monolayer WSe2/Ag(100)
functional: ML-r2SCAN+rVV10
unrelaxed work of separation: 0.68 J/m²

film of TiN(100) (Fm-3m) on SrGd2O4(001) (Pnma)
functional: ML-r2SCAN+rVV10
remark: this method failed a lab check
work of separation: 1.21 J/m²

In0.625Al0.375As0.8125Sb0.1875/In0.125Al0.875As0.5Sb0.5 interface, strained to InAs0.8125Sb0.1875 (001)
functional: ML-HSE06 with spin–orbit coupling
remark: this method failed a lab check
hole barrier from the first layer into the second: 0.01 eV

monoclinic Au4Pt3Zn4Zr4S in Cm, #8
functional: ML-DFT (r2SCAN)
formation energy: -0.79 eV per atom

Na(110) on HfC(110) (rock salt structure)
functional: ML-r2SCAN+rVV10
remark: this method failed a lab check
work of separation: 1.76 J/m²

rhombohedral Ti4NiS8 in R-3m, #166, S/Ni site exchange, charge: 0
functional: ML-r2SCAN+rVV10
energy to exchange two nearby atoms: 3.38 eV

W7Si2O12 in C2/c
functional: ML-r2SCAN+U
hole mass: 4.5 m_e

monoclinic YLuRbSbO6 in C2, #5
functional: ML-r2SCAN0
estimated band gap: 6.15 eV